Fe₃VRu₄ in Pmmm by ML-r2SCAN meta-GGA -> ωp 3.9 eV
Y₄Al₉Pd₃Au₂ in C2/m by ML-r2SCAN meta-GGA -> ωp 3.5 eV
SmZn₆ in P4/nbm by ML-r2SCAN meta-GGA -> ωp 4.8 eV
Mn₅Nb₃Al₆Ag₁₈ in F4̄3m by ML-r2SCAN meta-GGA -> ωp 2.7 eV
Mg₆Sc₃CuIr₂ in Pm3̄m by ML-r2SCAN meta-GGA -> ωp 3.5 eV
GdYPd2Ag4 in R-3m by ML-r2SCAN meta-GGA -> ωp 4.5 eV
Sc₂In₆FePt₂₇ in I4̄m2 by ML-r2SCAN meta-GGA -> ωp 3.3 eV
ScNi4P2 in R-3m by ML-r2SCAN meta-GGA -> ωp 4.1 eV
Sc₄GeSe₂S in P2/m by ML-r2SCAN meta-GGA -> ωp 4.0 eV
Y4GaPS2 in P2/m by ML-r²SCAN+rVV10 -> ωp 2.6 eV
Sc₆In₇Bi₃Pb in I4/mcm by ML-r2SCAN meta-GGA -> ωp 2.7 eV
DyGe4Ir2Pt in P1 by ML-r2SCAN meta-GGA -> intraband plasma energy at the r2SCAN level 3.1 eV